Surrogate-model predictions

With surrogate HSE06, we obtain for the As_C-Lu_C pair in 4H-SiC (remark: shallow levels aren't counted) a ε(+2/+1) − E_V of 1.29 eV.
Calculations on Ba on the Hf sublattice and B at a site normally held by Hf on neighbouring sites in monoclinic HfO2 with ML-estimated HSE06 (remark: shallow levels aren't counted) yield a thermodynamic charge transition level (0/-1) from the valence band of 0.9 eV.
Calculations on a Cd atom occupying an Al site next to substitutional Mg on the Al sublattice in alpha-Al2O3 (R-3c) with ML-estimated HSE06 yield a binding energy (positive if they attract) (Fermi level at the conduction band's bottom) of -0.47 eV.
With ML-HSE06, we obtain for Fe on Ga's site next to Hf on Ga's site in β-Ga2O3 a reaction energy gain for Fe_Ga(-1) + Hf_Ga(+1) → Fe_Ga–Hf_Ga(0) of 0.61 eV.
With estimated HSE06, we obtain for substitutional P on the O site adjacent to interstitial H in bixbyite In2O3 a complex binding energy, P_O(+1) + H_i(+1) → P_O–H_i(+2) of 0.15 eV.
With estimated HSE06, we obtain for O on Si's site next to P on Si's site in diamond cubic Si (Fd-3m) (remark: shallow levels aren't counted) a location of ε(+1/0) above the valence band edge of 0.73 eV.
Calculations on the P_Si substitutional defect with the Sr-on-Si substitution as its nearest neighbour in quartz (SiO2) (P3221) with ML-predicted HSE06 (remark: shallow levels aren't counted) yield a ε(+1/0) − E_V of 1.66 eV.
Calculations on the F_N-V_B complex in c-BN with ML-predicted HSE06 yield a binding energy (positive if they attract) (F_N(+2) + v_B(-2) → F_N–v_B(0)) of 5.17 eV.